Calculated results with some random noise added

{"formula": "HfO2", "sg": "Pca2_1", "case": "Mg incorporated on the Hf sublattice complexed with Zr incorporated on the Hf sublattice", "xc": "approximate HSE06 hybrid DFT", "remark": "the host may rearrange around Mg_Hf–Zr_Hf(+1); the host may rearrange around Mg_Hf(+1)", "pairing energy ((Mg_Hf-Zr_Hf)[+] formed from Mg_Hf[+] + Zr_Hf[0], energy released on pairing) [eV]": 0.64}